Q: What does ML-r²SCAN+rVV10 give for Sr in dilute solid solution in Bi (space group #12)?
A: The solution energy relative to the elemental solute is -1.65 eV.

Task: estimate the ML-r²SCAN result for Y4SiSe3 (space group I4/mmm).
Answer: estimated band gap 0.00 eV

Task: estimate the ML-r²SCAN+rVV10 result for non-crystalline 37.7Li$_{2}$O–55.1SiO$_{2}$–7.2Y$_{2}$O$_{3}$ (mol%) (remark: a learned potential made the glass).
Answer: density (d) 2.81 g/cm3

Task: estimate the ML-r²SCAN result for Ba$_{2}$Na$_{5}$Pr$_{4}$Sn$_{4}$O$_{17}$F$_{3}$ (space group #82).
Answer: bulk modulus K 94 GPa

Task: estimate the ML-r²SCAN result for Sr6Ga2RuO12 (space group C2/m).
Answer: shear modulus 66 GPa

Task: estimate the ML model of the study of a defect (r²SCAN+rVV10, against HSE06's band edges) result for the $\mathrm{Ag_{i}}$ defect in CsNaSe (space group #129) (remark: further charges may be stable).
Answer: mid-gap defect formation energy in the most favourable chemical-potential limit 1.39 eV

Q: What does ML-HSE06 give for Se on Al's site in Ag2Al2SeS3 (space group C2) (remark: further charges may be stable)?
A: The (+1/0) donor level above the valence band is 0.94 eV.

Task: estimate the ML-r²SCAN+rVV10 result for the Al$_{4}$C$_{3}$ (0001) [R$\bar{3}$m]/ZnSe (110) [F$\bar{4}$3m] interface (remark: this method failed a lab check).
Answer: interface separation energy 0.37 J m⁻²

Task: estimate the ML-r²SCAN+rVV10 result for Ge12H15N3O4 (space group P1).
Answer: electron effective mass m* 1.40 m₀

Q: What does ML-r²SCAN give for ordered SrRh$_{2}$Sn$_{0.5}$Ge$_{1.5}$ (space group #115)?
A: The E$_{f}$ is -0.73 eV/atom.

Task: estimate the ML model of the study of adsorption in HSE06+D4 (starting from r²SCAN's structures) result for the (0 1 0) surface of Ti$_{3}$CuN (space group #63).
Answer: O adsorption energy (HSE06+D4) -3.22 eV

Q: What does ML-r²SCAN+rVV10 give for BaGe7Te8 (space group Fm-3m)?
A: The estimated band gap is 0.46 eV.

Q: What does ML-r²SCAN give for the Mg$_{2}$Au/GaN (000$\bar{1}$) metal-semiconductor junction?
A: The areal energy density of the interface is 1.13 J m⁻².

Task: estimate the ML-HSE06 result for the $\mathrm{Cl_{O}}$ defect in In$_{2}$TiO$_{5}$ (space group #62) (remark: further charges may be stable).
Answer: (+1/0) donor level above the valence band 3.71 eV

Task: estimate the ML-r²SCAN result for S in dilute solid solution in Li (space group #213).
Answer: solution energy relative to the elemental solute -2.73 eV

Q: What does ML-r²SCAN+rVV10 give for VMnFeSi (space group #216)?
A: The shear modulus is 172 GPa.

Task: estimate the ML model of the study of a defect (r²SCAN+rVV10, against HSE06's band edges) result for the $\mathrm{H_{i}}$ defect in CdIn$_{4}$As$_{4}$Se (space group #160) (remark: further charges may be stable).
Answer: mid-gap defect formation energy in the most favourable chemical-potential limit 1.23 eV

Q: What does an ML model of a dielectric-dependent hybrid + SOC give for NaTaO$_{3}$/PbHfO$_{3}$ on CaHfO$_{3}$(001) (remark: this method failed a lab check)?
A: The CBM of PbHfO$_{3}$ relative to NaTaO$_{3}$ is 0.03 eV.

Task: estimate the ML-r²SCAN+rVV10 with HSE06 band edges result for Se vacancy in SrIn2Se4 (space group Fddd) (remark: further charges may be stable).
Answer: (0/-1) acceptor level above the valence band 2.43 eV

Task: estimate the ML model of a dielectric-dependent hybrid + SOC result for SrSnO$_{3}$/Ca$_{0.5}$Pb$_{0.5}$Hf$_{0.25}$Ge$_{0.75}$O$_{3}$ on SrTiO$_{3}$(001) (remark: this method failed a lab check).
Answer: CBM of Ca$_{0.5}$Pb$_{0.5}$Hf$_{0.25}$Ge$_{0.75}$O$_{3}$ relative to SrSnO$_{3}$ 0.56 eV

Q: What does ML-r²SCAN give for a dilute Ag solute in Sn (space group I4/mmm)?
A: The solution energy relative to the elemental solute is 0.42 eV.

Q: What does ML-r²SCAN+rVV10 give for non-crystalline Ge$_{52}$As$_{11}$Se$_{37}$ (remark: a learned potential made the glass)?
A: The elastic modulus (E) is 38.6 GPa.

Q: What does ML-r²SCAN give for LaAuAl$_{4}$Sn$_{2}$ (space group #166)?
A: The bulk modulus K is 73 GPa.

Task: estimate the ML-HSE06 result for Rb$_{2}$GeW$_{3}$O$_{12}$ (space group #212).
Answer: estimated band gap 4.34 eV

Q: What does ML-r²SCAN+rVV10 give for the monolayer WSe$_{2}$/AuIn$_{2}$ (111) interface?
A: The unrelaxed interfacial cleavage energy is 0.39 J m⁻².

Task: estimate the ML-r²SCAN result for Rb3GdMgHfO6 (space group C2) (remark: without LO-TO splitting).
Answer: highest optical phonon frequency at Γ 592 cm^-1

Task: estimate the ML-r²SCAN result for Ti5GaAl2 (space group I4/mmm).
Answer: bulk modulus K 117 GPa

Q: What does ML-r²SCAN give for non-crystalline 36.3Al$_{2}$O$_{3}$–37TiO$_{2}$–11.9Ta$_{2}$O$_{5}$–14.8SiO$_{2}$ (mol%) (remark: a learned potential made the glass)?
A: The static relative permittivity is 12.7.

Q: What does ML-r²SCAN+rVV10 with HSE06 band edges give for the $\mathrm{H_{i}}$ defect in ordered Mg$_{0.5}$Cd$_{0.5}$Te (space group #26) (in the growth that favours it most) (remark: further charges may be stable)?
A: The midgap formation energy is 1.97 eV.

Task: estimate the ML-PBEsol result for the (0 1 $\bar{2}$) surface of VAu$_{3}$O$_{7}$ (space group #2).
Answer: ionization potential 7.06 eV

Q: What does ML-r²SCAN+rVV10 with HSE06 band edges give for the CdCN$_{2}$ (01$\bar{1}$2) [R$\bar{3}$m]/K$_{2}$PtS$_{2}$ (011) [Immm] heterointerface?
A: The VBM of CdCN$_{2}$ relative to K$_{2}$PtS$_{2}$ is -0.74 eV.

Task: estimate the ML-r²SCAN result for the (1 0 1) surface of Tb$_{4}$N$_{2}$S$_{3}$ (space group #58) (from the bulk band edges) (remark: 4f levels left out).
Answer: ionization potential 5.01 eV